Output of a DFT surrogate (not simulated directly)

When C2/m Sr2Ru3O10(110) on I-42d CuBSe2(101) is calculated with ML-r²SCAN+rVV10 with HSE06 band edges (remark: this method failed a lab check), the electron barrier is 1.94 eV.

We ran ML-r²SCAN+rVV10 with HSE06 band edges on Fm-3m Th(100) on P41212 SiO2(101) (remark: this method failed a lab check) and found that its electron barrier is 2.00 eV.

When Pnma Ni3B(011) on I4/mcm TlSe(211) is calculated with ML-r²SCAN+rVV10 with HSE06 band edges (remark: this method failed a lab check), the electron barrier is 0.21 eV.

We ran ML-r²SCAN+rVV10 with HSE06 band edges on Fm-3m Pt(111) on Fddd Sc2S3(001) (remark: this method failed a lab check) and found that its electron barrier is 0.50 eV.

When Fm-3m TaC(100) on P212121 KAs(001) is calculated with ML-r²SCAN+rVV10 with HSE06 band edges (remark: this method failed a lab check), the electron barrier is 1.00 eV.

When CuAu (001) deposited on InN (0001)A is calculated with ML-r²SCAN+rVV10 with HSE06 band edges (remark: this method failed a lab check), the electron barrier is -0.55 eV.

We ran ML-r²SCAN+rVV10 with HSE06 band edges on TbZn (100) deposited on La₂O₂Te (101), fit 3 (remark: this method failed a lab check; 4f levels left out) and found that its electron barrier is 0.57 eV.

We ran ML-r²SCAN+rVV10 with HSE06 band edges on Nb₂Se₃ (101̄) deposited on ScPtSb (110) (remark: this method failed a lab check) and found that its electron barrier is 0.90 eV.

When Tl (101̄1) deposited on hexagonal MoS₂ (0001) is calculated with ML-r²SCAN+rVV10 with HSE06 band edges (remark: this method failed a lab check), the electron barrier is 0.34 eV.

When Cu (111) deposited on SrF₂ (111) is calculated with ML-r²SCAN+rVV10 with HSE06 band edges (remark: this method failed a lab check), the electron barrier is 3.47 eV.

We ran ML-r²SCAN+rVV10 with HSE06 band edges on PtSi (011) deposited on Ca₂SnO₄ (010) (remark: this method failed a lab check) and found that its electron barrier is 1.02 eV.

When Cmcm Zr3AlN(001) on Fm-3m CaF2(111), fit 3 is calculated with ML-r²SCAN+rVV10 with HSE06 band edges (remark: this method failed a lab check), the electron barrier is 2.20 eV.

When NbAu₂ (101̄0) deposited on Ba₃GeO (010) is calculated with ML-r²SCAN+rVV10 with HSE06 band edges (remark: this method failed a lab check), the electron barrier is 0.60 eV.

When α-W (111) deposited on Sr₃GeO (010) is calculated with ML-r²SCAN+rVV10 with HSE06 band edges (remark: this method failed a lab check), the electron barrier is 0.72 eV.

We ran ML-r²SCAN+rVV10 with HSE06 band edges on Fm-3m CoSi2(111) on Pmn21 Ag3PS4(010) (remark: this method failed a lab check) and found that its electron barrier is 1.23 eV.

We ran ML-r²SCAN+rVV10 with HSE06 band edges on YGe (010) deposited on Cu₂ZnSiTe₄ (001) (remark: this method failed a lab check) and found that its electron barrier is 0.35 eV.

When Au (110) deposited on LaOS (110) is calculated with ML-r²SCAN+rVV10 with HSE06 band edges (remark: this method failed a lab check), the electron barrier is 2.03 eV.

When Mo₃Al₂C (110) deposited on Sr₄P₂O (001) is calculated with ML-r²SCAN+rVV10 with HSE06 band edges (remark: this method failed a lab check), the electron barrier is 0.42 eV.

We ran ML-r²SCAN+rVV10 with HSE06 band edges on Pt (100) deposited on ZrCoBi (110) (remark: this method failed a lab check) and found that its electron barrier is 0.55 eV.

When Ni (100) deposited on Zn₂SiO₄ (112̄0) is calculated with ML-r²SCAN+rVV10 with HSE06 band edges (remark: this method failed a lab check), the electron barrier is 1.76 eV.

When Cr₂AlC (0001) deposited on AgAuF₄ (100) is calculated with ML-r²SCAN+rVV10 with HSE06 band edges (remark: this method failed a lab check), the electron barrier is 1.25 eV.

When Rh (111) deposited on BaO₂ (110) is calculated with ML-r²SCAN+rVV10 with HSE06 band edges (remark: this method failed a lab check), the electron barrier is 1.69 eV.

We ran ML-r²SCAN+rVV10 with HSE06 band edges on YGa₂ (112̄0) deposited on PbO (100) (remark: this method failed a lab check) and found that its electron barrier is 0.82 eV.

We ran ML-r²SCAN+rVV10 with HSE06 band edges on TiAl₃ (001) deposited on Li₂Se (110), fit 3 (remark: this method failed a lab check) and found that its electron barrier is 0.92 eV.

When Ti₆O (101̄1) deposited on La₂Hf₂O₇ (110) is calculated with ML-r²SCAN+rVV10 with HSE06 band edges (remark: this method failed a lab check), the electron barrier is 1.54 eV.

When P-3m1 TiTe2(0001) on F-43m SiGe(110) is calculated with ML-r²SCAN+rVV10 with HSE06 band edges (remark: this method failed a lab check), the electron barrier is 0.69 eV.

When Ag₂F (101̄0) deposited on AgAlSe₂ (101) is calculated with ML-r²SCAN+rVV10 with HSE06 band edges (remark: this method failed a lab check), the electron barrier is 1.34 eV.

We ran ML-r²SCAN+rVV10 with HSE06 band edges on NbPd₃ (112) deposited on InGaSb₂ (100) [zincblende (110)], fit 2 (remark: this method failed a lab check) and found that its electron barrier is -0.12 eV.

We ran ML-r²SCAN+rVV10 with HSE06 band edges on tetragonal MoO₂ (101) deposited on GaSb (110) (remark: this method failed a lab check) and found that its electron barrier is 0.55 eV.

When Hf (101̄1) deposited on hexagonal CdS (112̄0) is calculated with ML-r²SCAN+rVV10 with HSE06 band edges (remark: this method failed a lab check), the electron barrier is -0.12 eV.

We ran ML-r²SCAN+rVV10 with HSE06 band edges on Rh (100) deposited on tetragonal Ca₂SnO₄ (001), fit 2 (remark: this method failed a lab check) and found that its electron barrier is 1.54 eV.

When Au (110) deposited on ScPtSb (110) is calculated with ML-r²SCAN+rVV10 with HSE06 band edges (remark: this method failed a lab check), the electron barrier is 0.89 eV.